Surrogate-model predictions

ML-predicted HSE06 gives a vacancy of O next to interstitial Co in monoclinic HfO2 in P21/c (remark: shallow levels aren't counted) a transition level above valence band (+1/0) of 4.28 eV. ML-estimated HSE06 gives the Au_C-V_Si complex in 4H-SiC (remark: shallow levels aren't counted) a transition level above valence band (-1/-2) of 2.26 eV. ML-predicted HSE06 predicts that a single O interstitial directly beside Be substituting for Al in alpha-Al2O3 (remark: shallow levels aren't counted) has a transition level above valence band (+2/+1) of 0.5 eV. ML-predicted HSE06 gives an extra, interstitial N atom beside Cu on the Ga site in CuAu-I ordered InGaAs2 in P-4m2 (an ordered alloy) (remark: shallow levels aren't counted) a position of the 0/-1 level above the VBM of 0.17 eV.